an ML model of a dielectric-dependent hybrid+SOC predicts that the β-AlGaO3/β-(Al0.75In0.25)2O3 heterojunction, pseudomorphic on β-Al0.25Ga1.75O3(−201) (remark: this method failed a lab check) has a band offset CBM(second layer) − CBM(first layer) of 0.11 eV. an ML model of a dielectric-dependent hybrid+SOC predicts that the LaInO3/YLuO3 heterojunction, pseudomorphic on KTaO3(001) (remark: this method failed a lab check) has a band offset CBM(second layer) − CBM(first layer) of 1.66 eV. an ML model of a dielectric-dependent hybrid+SOC gives the PbHfO3/NaNbO3 heterojunction, pseudomorphic on NdGaO3(001) (remark: this method failed a lab check) a band offset CBM(second layer) − CBM(first layer) of -0.72 eV. an ML model of a dielectric-dependent hybrid+SOC gives the Ba0.5Pb0.5Hf0.75Ge0.25O3/KTaO3 heterojunction, pseudomorphic on SrSnO3(001) (remark: this method failed a lab check) a band offset CBM(second layer) − CBM(first layer) of -1.21 eV. an ML model of a dielectric-dependent hybrid+SOC gives the β-(Al0.625Ga0.375)2O3/β-Al1.25In0.25Ga0.5O3 heterojunction, pseudomorphic on β-AlGaO3(001) (remark: this method failed a lab check) a band offset CBM(second layer) − CBM(first layer) of -0.55 eV. an ML model of a dielectric-dependent hybrid+SOC predicts that the Sr0.5Pb0.5Zr0.25Ti0.75O3/KNbO3 heterojunction, pseudomorphic on SrTiO3(001) (remark: this method failed a lab check) has a band offset CBM(second layer) − CBM(first layer) of -0.70 eV. an ML model of a dielectric-dependent hybrid+SOC predicts that the Sr0.5Pb0.5HfO3/YScO3 heterojunction, pseudomorphic on GdScO3(001) (remark: this method failed a lab check) has a band offset CBM(second layer) − CBM(first layer) of 2.00 eV. an ML model of a dielectric-dependent hybrid+SOC gives the β-Al0.25In0.25Ga1.5O3/β-(Al0.625Ga0.375)2O3 heterojunction, pseudomorphic on β-AlIn0.25Ga0.75O3(010) (remark: this method failed a lab check) a band offset CBM(second layer) − CBM(first layer) of 1.35 eV. an ML model of a dielectric-dependent hybrid+SOC predicts that the Ca0.5Pb0.5Zr0.75Sn0.25O3/PbHf0.75Ti0.25O3 heterojunction, pseudomorphic on LaYO3(001) (remark: this method failed a lab check) has a band offset CBM(second layer) − CBM(first layer) of -1.20 eV. an ML model of a dielectric-dependent hybrid+SOC predicts that the β-AlGaO3/β-AlIn0.5Ga0.5O3 heterojunction, pseudomorphic on β-Al0.5Ga1.5O3(001) (remark: this method failed a lab check) has a band offset CBM(second layer) − CBM(first layer) of -0.85 eV. an ML model of a dielectric-dependent hybrid+SOC gives the Sr0.5Pb0.5Hf0.5Ti0.5O3/LaAl0.5Sc0.5O3 heterojunction, pseudomorphic on LaAl0.75Y0.25O3(001) (remark: this method failed a lab check) a band offset CBM(second layer) − CBM(first layer) of 2.04 eV. an ML model of a dielectric-dependent hybrid+SOC predicts that the BaTiO3/KNb0.5Sb0.5O3 heterojunction, pseudomorphic on BaSnO3(001) (remark: this method failed a lab check) has a band offset CBM(second layer) − CBM(first layer) of 0.47 eV. an ML model of a dielectric-dependent hybrid+SOC gives the β-(In0.25Ga0.75)2O3/β-(Al0.25Ga0.75)2O3 heterojunction, pseudomorphic on β-Al1.25In0.5Ga0.25O3(010) (remark: this method failed a lab check) a band offset CBM(second layer) − CBM(first layer) of 0.93 eV. an ML model of a dielectric-dependent hybrid+SOC gives the Ba0.5Ca0.5HfO3/LaScO3 heterojunction, pseudomorphic on BaZr0.75Ti0.25O3(001) (remark: this method failed a lab check) a band offset CBM(second layer) − CBM(first layer) of 0.56 eV. an ML model of a dielectric-dependent hybrid+SOC gives β-Al1.5Ga0.5O3/β-Al1.25Ga0.75O3 on β-Ga2O3(010) (remark: this method failed a lab check) a band offset CBM(second layer) − CBM(first layer) of -0.17 eV. an ML model of a dielectric-dependent hybrid+SOC gives the BaHf0.25Ti0.75O3/BaSnO3 heterojunction, pseudomorphic on PrScO3(001) (remark: this method failed a lab check) a band offset CBM(second layer) − CBM(first layer) of -0.51 eV. an ML model of a dielectric-dependent hybrid+SOC predicts that the PbZrO3/Ba0.5Sr0.5ZrO3 heterojunction, pseudomorphic on LaSc0.5In0.5O3(001) (remark: this method failed a lab check) has a band offset CBM(second layer) − CBM(first layer) of 0.88 eV. an ML model of a dielectric-dependent hybrid+SOC predicts that the Ca0.5Pb0.5Zr0.5Hf0.5O3/K0.5Ag0.5Ta0.5Sb0.5O3 heterojunction, pseudomorphic on SrTiO3(001) (remark: this method failed a lab check) has a band offset CBM(second layer) − CBM(first layer) of -0.86 eV. an ML model of a dielectric-dependent hybrid+SOC predicts that the β-(In0.25Ga0.75)2O3/β-Al0.5In0.25Ga1.25O3 heterojunction, pseudomorphic on β-Al0.5In0.5GaO3(010) (remark: this method failed a lab check) has a band offset CBM(second layer) − CBM(first layer) of 0.62 eV. an ML model of a dielectric-dependent hybrid+SOC predicts that β-InScO3/β-Al0.5Ga1.5O3 on β-Ga2O3(−201) (remark: this method failed a lab check) has a band offset CBM(second layer) − CBM(first layer) of -0.13 eV. an ML model of a dielectric-dependent hybrid+SOC gives the β-Al0.5In0.25Ga1.25O3/β-AlIn0.25Ga0.75O3 heterojunction, pseudomorphic on β-Al0.25Ga1.75O3(001) (remark: this method failed a lab check) a band offset CBM(second layer) − CBM(first layer) of 0.35 eV. an ML model of a dielectric-dependent hybrid+SOC gives the SrTiO3/CaSnO3 heterojunction, pseudomorphic on LaAl0.25Sc0.75O3(001) (remark: this method failed a lab check) a band offset CBM(second layer) − CBM(first layer) of 0.37 eV. an ML model of a dielectric-dependent hybrid+SOC predicts that the β-AlIn0.25Ga0.75O3/β-Al0.5In0.25Ga1.25O3 heterojunction, pseudomorphic on β-Al0.25Ga1.75O3(010) (remark: this method failed a lab check) has a band offset CBM(second layer) − CBM(first layer) of -0.40 eV. an ML model of a dielectric-dependent hybrid+SOC predicts that the K0.5Ag0.5SbO3/BaHf0.25Ge0.75O3 heterojunction, pseudomorphic on LaScO3(001) (remark: this method failed a lab check) has a band offset CBM(second layer) − CBM(first layer) of 1.94 eV. an ML model of a dielectric-dependent hybrid+SOC gives KTa0.5Nb0.5O3/LaGa0.5Sc0.5O3 on K0.5Na0.5TaO3(001) (remark: this method failed a lab check) a band offset CBM(second layer) − CBM(first layer) of 3.36 eV. an ML model of a dielectric-dependent hybrid+SOC predicts that the SrHf0.5Ti0.5O3/SrSnO3 heterojunction, pseudomorphic on Ba0.5Pb0.5TiO3(001) (remark: this method failed a lab check) has a band offset CBM(second layer) − CBM(first layer) of -0.75 eV. an ML model of a dielectric-dependent hybrid+SOC predicts that BiYO3/PbZr0.25Ti0.75O3 on LaScO3(001) (remark: this method failed a lab check) has a band offset CBM(second layer) − CBM(first layer) of -1.28 eV. an ML model of a dielectric-dependent hybrid+SOC predicts that the NaTaO3/Ba0.5Pb0.5Hf0.25Ti0.75O3 heterojunction, pseudomorphic on PbSnO3(001) (remark: this method failed a lab check) has a band offset CBM(second layer) − CBM(first layer) of -0.56 eV. an ML model of a dielectric-dependent hybrid+SOC predicts that the PbHf0.25Ge0.75O3/PbZrO3 heterojunction, pseudomorphic on CaZrO3(001) (remark: this method failed a lab check) has a band offset CBM(second layer) − CBM(first layer) of 0.52 eV. an ML model of a dielectric-dependent hybrid+SOC predicts that Y0.5Bi0.5ScO3/AgNbO3 on KTaO3(001) (remark: this method failed a lab check) has a band offset CBM(second layer) − CBM(first layer) of -2.09 eV. an ML model of a dielectric-dependent hybrid+SOC gives the Sr0.5Pb0.5TiO3/Ba0.5Sr0.5Hf0.25Ti0.75O3 heterojunction, pseudomorphic on CaTi0.75Ge0.25O3(001) (remark: this method failed a lab check) a band offset CBM(second layer) − CBM(first layer) of -0.05 eV. an ML model of a dielectric-dependent hybrid+SOC gives Sr0.5Pb0.5GeO3/AgTaO3 on BiScO3(001) (remark: this method failed a lab check) a band offset CBM(second layer) − CBM(first layer) of 1.65 eV.